Read every value below as a machine-learned estimate of what the stated method would give, not as a calculation or measurement. Some random noise has been added.

Next is a layer of Ti(0001) on a substrate of Ti-ended Mn5Si3-structured Ti5Si3(10-11) with 6.6e14 atoms/cm² of Cl sandwiched between them (remark: not checked against measurements), where ML-estimated r²SCAN puts the work of adhesion (energy per area to part the interface into relaxed surfaces, leaving the impurity where the energy is lower) at 1.01 J/m^2.
ML-estimated r2SCAN+rVV10 relaxed interfacial work of separation for an overlayer of Ru(0001) on GeO2(0001) (quartz type) with C at an areal density of 6.0 nm^-2 at the buried interface (remark: this method failed a lab check: a work of adhesion's change between two substrates): 1.2 J/m^2.
Note that the ML-estimated r2SCAN+rVV10 relaxed film-substrate work of separation for the interface between Al(001) and aluminium diboride-structured MgB2(10-11) containing 5.9 atoms of B per square nanometre (remark: this method has passed no lab check, and failed one on pairs that react) is 2.4 J/m^2.
For Tl(0001) deposited over H at 1.45 monolayer coverage on ζ-Fe2N-structured Mo2C(110) (remark: this method has passed no lab check, and failed one on pairs that react), we find the ML-estimated r2SCAN+rVV10 relaxed work of separation to be 1.2 J/m^2.
This section concerns an overlayer of Pt(001) on TiSi2(001) (C54 type) with a sheet density of 4.3e14 Zr atoms per cm² at the buried interface (remark: not checked against measurements), whose work of separation after relaxation in ML-estimated r²SCAN is 3.2 J/m^2.
For a system consisting of a film of Ag(111) on orthorhombic perovskite-structured LaInO3(010) with a sheet density of 1.1e15 Cr atoms per cm² at the interface (remark: this method failed a lab check: a work of adhesion's change between two substrates), the ML-estimated r2SCAN+rVV10 relaxed separation work is 2.0 J/m^2.
System: an overlayer of Ag(001) on W-ended tungsten carbide-structured WC(0001) with O impurities at 8.0e14 cm⁻² at the buried interface (remark: not checked against measurements); functional: ML-estimated r²SCAN; impurity-modified work of separation: 0.4 J/m^2.
The relaxed work of separation (impurity left on the energetically preferred surface) obtained with ML-estimated r²SCAN for the CoAl(110)/WSi-ended W5Si3-structured W5Si3(110) stack with an amount of Si equivalent to 0.29 ML between the layers (remark: not checked against measurements) is 2.4 J/m^2.
The ML-estimated r2SCAN+rVV10 number for the work of separation (relaxed, with the impurity staying on whichever surface gives the lower energy) of TiN(001) on C-ended ζ-Fe2N-structured W2C(110) with a sheet density of 6.3e14 N atoms per cm² between them (remark: this method has passed no lab check, and failed one on pairs that react) is about 1.27 J/m^2.
With the ML-estimated r²SCAN functional, the work of adhesion (energy per area to part the interface into relaxed surfaces, leaving the impurity where the energy is lower) for Al-ended 211 MAX-structured Ti2AlC(0001) coated with Ca(111), with F at a coverage of 1.29 ML at the boundary (remark: not checked against measurements) works out to 1.1 J/m^2.
The table lists the ML-estimated r²SCAN film-substrate work of separation (including relaxation, with the impurity remaining on the surface where it is more stable) for the W(110)/rock salt-structured ZrC(001) junction incorporating a sheet density of 2.3e14 C atoms per cm² (remark: not checked against measurements) as about 3.6 J/m^2.
In the ML-estimated r²SCAN description of a film of Bi(0001) on molybdenum disilicide-structured MoSi2(110) with 2.00 ML of Ti at the interface (remark: not checked against measurements), the relaxed interfacial work of separation is about 2.55 J/m^2.
